Machine-learning estimates, not calculations

* β-Ga2O3, P substituting for O adjacent to the Ga vacancy: surrogate HSE (remark: shallow levels aren't counted) transition level above valence band (+4/+2) 2.48 eV